Approximate values from a learned model for known or invented materials (not first-principles results).

We ran ML-r²SCAN+rVV10 with HSE06 band edges on the point defect P(S) in monoclinic Hf2TeS6 [C2/m] (at the defect's most favorable μ limit) (remark: further charges may be stable) and found that its formation energy (E_F = E_g/2) is 1.6 eV.